1. Zr$_2$TiMn$_3$Ir$_4$Rh$_2$ in P2$_1$/m: ML-r²SCAN resistivity–mean free path product along the best axis 17.0 ×10⁻¹⁶ Ω m²
2. Al$_9$Co$_4$Sn$_9$Se$_2$ in P6/mmm: ML-r²SCAN resistivity–mean free path product along the best axis 22.0 ×10⁻¹⁶ Ω m²
3. Sc2HfIr3 in P4/mmm: ML-r²SCAN resistivity–mean free path product along the best axis 6.80 ×10⁻¹⁶ Ω m²
4. Ca$_2$V$_8$CrFe$_5$Cu$_5$ in Pmmm: ML-r²SCAN resistivity–mean free path product along the best axis 13.6 ×10⁻¹⁶ Ω m²
5. AgIn3 in R-3m: ML-r²SCAN resistivity–mean free path product along the best axis 9.0 ×10⁻¹⁶ Ω m²
6. Ge$_9$HfAu$_2$ in P4/mmm: ML-r²SCAN resistivity–mean free path product along the best axis 14.0 ×10⁻¹⁶ Ω m²
7. Fe$_2$MnSn in I4mm: ML-r²SCAN resistivity–mean free path product along the best axis 20.5 ×10⁻¹⁶ Ω m²
8. La$_2$MnPt$_4$Pd$_3$ in P$\bar{4}$m2: ML-r²SCAN resistivity–mean free path product along the best axis 20.6 ×10⁻¹⁶ Ω m²
9. BaCo$_2$As$_2$ in I4/mmm: ML-r²SCAN resistivity–mean free path product along the best axis 13.1 ×10⁻¹⁶ Ω m²
10. MgPa$_4$Al$_2$ in P6$_3$/mmc: ML-r²SCAN resistivity–mean free path product along the best axis 12.8 ×10⁻¹⁶ Ω m²
11. BaGaSi in P-6m2: ML-r²SCAN resistivity–mean free path product along the best axis 16.4 ×10⁻¹⁶ Ω m²
12. Ge2Nb2N5 in P63/mmc: ML-r²SCAN resistivity–mean free path product along the best axis 23.0 ×10⁻¹⁶ Ω m²
13. Sc$_5$Bi$_2$P$_2$ in Cmce: ML-r²SCAN resistivity–mean free path product along the best axis 29.5 ×10⁻¹⁶ Ω m²
14. Zn2Ni5Ge2 in P4/mbm: ML-r²SCAN resistivity–mean free path product along the best axis 9.8 ×10⁻¹⁶ Ω m²
15. Ti$_6$C$_2$Po$_3$S in C2/m: ML-r²SCAN resistivity–mean free path product along the best axis 20.1 ×10⁻¹⁶ Ω m²
16. PrCo2Sc in P4/mmm: ML-r²SCAN resistivity–mean free path product along the best axis 16.4 ×10⁻¹⁶ Ω m²